Estimated by a model fitted to DFT

Formula & Symmetry & Case & Method & Result \\
\hline
4H-SiC & - & B on C's site next to interstitial Cl & estimated HSE06 & pair binding energy for a Fermi level at the valence band's top 1.68 eV \\
HfZrO4 & Pc & Mn migration by the interstitial mechanism, ordered ferroelectric, charge +1 & ML-estimated HSE06 & migration barrier 2.1 eV \\